- Pt₃GaNi (R3̄m, no. 166), (112̄0) surface: ML-r²SCAN E_vac − EF 4.99 eV
- amorphous (SiO₂)₀.₇₉₈(Sc₂O₃)₀.₁₂₄(WO₃)₀.₀₇₉: ML-r2SCAN+rVV10 (remark: a learned potential made the glass) dens. 2.84 g/cm3
- RbTaAs₂O₈ (Pnma, no. 62): ML-r²SCAN effective mass of holes 8.4 mₑ
- Al₃₁VO₄₈ (R3, no. 146): ML-r²SCAN effective mass of holes 37 mₑ
- largely disordered NiZr on top of a-HfO₂, with 2 O/nm² at the interface: ML-r²SCAN (remark: a learned potential made the glass; this method failed a lab check) effective workfunction Φ_eff 3.67 eV
- Li₅CuPd₄Ge₆ (F4̄3m, no. 216), (311) surface: ML-r2SCAN+rVV10 surface energy per unit area 1.09 J/m²
- NaTaO3–BiY0.5Al0.5O3 heterointerface, strained to NaNbO3 (001): an ML model of a dielectric-dependent hybrid+SOC (remark: this method failed a lab check) conduction-band offset (BiAl₀.₅Y₀.₅O₃ minus NaTaO₃) -0.09 eV
- Si0.25Ge0.75/Al0.75Ga0.25As0.75Sb0.25 on Ge(110): ML-HSE06+SOC (remark: this method failed a lab check) valence-band offset (Si₀.₂₅Ge₀.₇₅ minus Al₀.₇₅Ga₀.₂₅As₀.₇₅Sb₀.₂₅) 0.41 eV
- Ag (001) on a rock salt-structured KBr (001) substrate: ML-r2SCAN+rVV10 with HSE06 band edges n-SBH 2.16 eV
- YHf2NbC2N2 (R-3m), neutral N vacancy, N-rich: ML-r²SCAN energy of formation 3.40 eV
- Ba₄Sb₂O₉ (C2/c, no. 15): ML-PBE0 ε_inf 3.47
- Sc₂Zr₆N₇ (Fm3̄m, no. 225): ML-r²SCAN bulk modulus K 226 GPa
- C16H10AuN6NaS6 (P21/c): ML-HSE estimated E_gap 1.61 eV
- Y4Be7NiB8Ru4 (P31m): ML-r²SCAN modulus of elasticity in shear 113 GPa
- HfSiPRu₂ (P6̄2m, no. 189): ML-r²SCAN plasma frequency ωp 3.58 eV
- NaNb3O8 (P21/c), neutral O vacancy, O-rich: ML-r²SCAN energy of formation 5.40 eV
- AlGaN₂ (101̄0) contacted by RhGa: ML-r2SCAN with HSE06 band edges (remark: this method failed a lab check) n-SBH 1.97 eV
- Si (100) contacted by ZrNi, with N segregated at the interface: ML-r²SCAN interfacial energy γ -0.53 J/m²
- amorphous Ge22As13S65: an ML model of a learned potential dens. 2.58 g/cm3
- Rb₂TiTeS₂ (Cmcm, no. 63): ML-HSE estimated E_gap 1.56 eV
- SrZrO₃ (100) (Pm3̄m)/Zn₂SnO₄ (010) (Imma) [spinel (110)] heterojunction: ML-r2SCAN+rVV10 with HSE06 band edges valence-band offset (SrZrO₃ minus Zn₂SnO₄) -0.14 eV
- Sn₁₄H₁₆N₂S (P1̄, no. 2): ML-r2SCAN+rVV10 CBM effective mass 0.49 mₑ
- Td-WTe₂ contact to monolayer ZrNCl: ML-r2SCAN+rVV10 with HSE06 band edges (remark: this method failed a lab check) n-SBH 0.21 eV
- Ta₂NbPd (P4/mmm, no. 123), Va_Ta× defect, Ta-rich chemical potentials: ML-r²SCAN energy of formation 2.62 eV